{"formula": "kesterite Cu2ZnGeTe4 (001)/tetragonal Ga2Te5 (100) heterostructure", "xc": "ML-r2SCAN+rVV10 with HSE06 band edges", "CBO (Cu2ZnGeTe4 relative to Ga2Te5) [eV]": -0.22}
{"formula": "tetragonal PbClF (001)/orthorhombic Ta3N5 (001) heterostructure", "xc": "ML-r2SCAN+rVV10 with HSE06 band edges", "CBO (PbClF relative to Ta3N5) [eV]": -0.65}
{"formula": "Pm-3m Ca3PN(100) on Pnma BaI2(001)", "xc": "ML-r2SCAN+rVV10 with HSE06 band edges", "CBO (Ca3PN relative to BaI2) [eV]": 0.52}
{"formula": "cubic SrF2 (111)/orthorhombic Si2N2O (110) heterostructure", "xc": "ML-r2SCAN+rVV10 with HSE06 band edges", "CBO (SrF2 relative to Si2N2O) [eV]": -0.77}
{"formula": "tetragonal MgH2 (100)/β-BaB2O4 (11-20) heterostructure", "xc": "ML-r2SCAN+rVV10 with HSE06 band edges", "CBO (MgH2 relative to BaB2O4) [eV]": -0.41}
{"formula": "trigonal AgScSe2 (10-10)/rhombohedral AlF3 (01-12) heterostructure", "xc": "ML-r2SCAN+rVV10 with HSE06 band edges", "CBO (AgScSe2 relative to AlF3) [eV]": -2.71}
{"formula": "tetragonal RbAlF4 (001)/hexagonal MoSe2 (0001) heterostructure", "xc": "ML-r2SCAN+rVV10 with HSE06 band edges", "CBO (RbAlF4 relative to MoSe2) [eV]": 5.44}
{"formula": "ε-GaSe (0001)/hexagonal Na3As (0001) heterostructure", "xc": "ML-r2SCAN+rVV10 with HSE06 band edges", "CBO (GaSe relative to Na3As) [eV]": -0.35}
{"formula": "cubic CdS (100)/tetragonal Ca4Sb2O (001) heterostructure", "xc": "ML-r2SCAN+rVV10 with HSE06 band edges", "CBO (CdS relative to Ca4Sb2O) [eV]": -0.85}
{"formula": "C2/c BiO2(100) on I41/a CaMoO4(001)", "xc": "ML-r2SCAN+rVV10 with HSE06 band edges", "CBO (BiO2 relative to CaMoO4) [eV]": -1.04}
{"formula": "Pbam Pb3O4(100) on Imma Zn2SnO4(101) [spinel (111)]", "xc": "ML-r2SCAN+rVV10 with HSE06 band edges", "CBO (Pb3O4 relative to Zn2SnO4) [eV]": -0.83}
{"formula": "I4/mmm Ca4P2O(001) on P63/mmc WSe2(0001)", "xc": "ML-r2SCAN+rVV10 with HSE06 band edges", "CBO (Ca4P2O relative to WSe2) [eV]": 1.25}
{"formula": "cubic ZnS (110)/rhombohedral B (10-11) heterostructure", "xc": "ML-r2SCAN+rVV10 with HSE06 band edges", "CBO (ZnS relative to B) [eV]": -0.52}
{"formula": "rhombohedral Ca2PI (0001)/rock-salt KF (100) heterostructure", "xc": "ML-r2SCAN+rVV10 with HSE06 band edges", "CBO (Ca2PI relative to KF) [eV]": -3.87}
{"formula": "tetragonal AlGaAs2 (001) [zincblende (100)]/cubic Cu3TaSe4 (110) heterostructure", "xc": "ML-r2SCAN+rVV10 with HSE06 band edges", "CBO (AlGaAs2 relative to Cu3TaSe4) [eV]": -0.01}
{"formula": "tetragonal ZnSnAs2 (101)/rhombohedral RbHoSe2 (10-14) heterostructure", "xc": "ML-r2SCAN+rVV10 with HSE06 band edges", "remark": "4f levels left out", "CBO (ZnSnAs2 relative to RbHoSe2) [eV]": -1.05}
{"formula": "spinel Co3O4 (100)/rhombohedral RbLuS2 (10-14) heterostructure", "xc": "ML-r2SCAN+rVV10 with HSE06 band edges", "CBO (Co3O4 relative to RbLuS2) [eV]": -1.07}
{"formula": "cubic CeO2 (110)/orthorhombic Ca2SnO4 (101) heterostructure", "xc": "ML-r2SCAN+rVV10 with HSE06 band edges", "CBO (CeO2 relative to Ca2SnO4) [eV]": -1.11}
{"formula": "F-43m GaP(100) on F-43m BAs(110)", "xc": "ML-r2SCAN+rVV10 with HSE06 band edges", "CBO (GaP relative to BAs) [eV]": -0.15}
{"formula": "Fm-3m MgS(100) on P63mc GaN(10-10)", "xc": "ML-r2SCAN+rVV10 with HSE06 band edges", "CBO (MgS relative to GaN) [eV]": 0.52}
{"formula": "hexagonal ZnS (10-10)/fluorite CaF2 (111) heterostructure", "xc": "ML-r2SCAN+rVV10 with HSE06 band edges", "CBO (ZnS relative to CaF2) [eV]": -2.18}
{"formula": "anti-Ruddlesden–Popper Ca4Bi2O (001)/cubic In2O3 (100) heterostructure", "xc": "ML-r2SCAN+rVV10 with HSE06 band edges", "CBO (Ca4Bi2O relative to In2O3) [eV]": 1.95}
{"formula": "I-43m Li3NbO4(110) on Ia-3 Lu2O3(110)", "xc": "ML-r2SCAN+rVV10 with HSE06 band edges", "CBO (Li3NbO4 relative to Lu2O3) [eV]": -0.75}
{"formula": "cubic KCl (110)/cubic Rb2SnCl6 (111) heterostructure, coincidence cell 2", "xc": "ML-r2SCAN+rVV10 with HSE06 band edges", "CBO (KCl relative to Rb2SnCl6) [eV]": 3.53}